At the ML-r2SCAN meta-GGA level, Cu3Pt2Si2 (I4/mmm) shows a crystallographic density D_x of 11.5 g/cm^3.
According to ML-r2SCAN+U, Mg2Se6U (P-31m) has a crystallographic density D_x of 5.39 g/cm^3.
At the ML-r2SCAN meta-GGA level, La2NiZrS5 (Cmc21) shows a crystallographic density D_x of 5.18 g/cm^3.
According to ML-HSE06 hybrid DFT, Nd3O6Tm (R-3) has a crystallographic density D_x of 6.98 g/cm^3.
At the ML-r2SCAN meta-GGA level, AgMg3Rh32Sr3Y9 (R3m) shows a crystallographic density D_x of 9.00 g/cm^3.
According to ML-r2SCAN meta-GGA, Rh3S8Sc3 (P-1) has a crystallographic density D_x of 4.51 g/cm^3.
According to ML-r2SCAN meta-GGA, Ga5Si (Cmcm) has a crystallographic density D_x of 5.47 g/cm^3.
According to ML-r2SCAN+rVV10, Pt4Ru4SbSi4Sn4Zn3 (Pmc21) has a crystallographic density D_x of 10.3 g/cm^3.
According to ML-r2SCAN meta-GGA, FeHf2N5U3 (R-3m) has a crystallographic density D_x of 13.4 g/cm^3.
At the ML-r2SCAN+U level, B2Cu5O10Pb (P21/c) shows a crystallographic density D_x of 5.98 g/cm^3.
According to ML-r2SCAN+rVV10, CdCl2SnTe (Cmcm) has a crystallographic density D_x of 5.01 g/cm^3.
At the ML-r2SCAN meta-GGA level, Mg2P4PbSn (I-4) shows a crystallographic density D_x of 4.01 g/cm^3.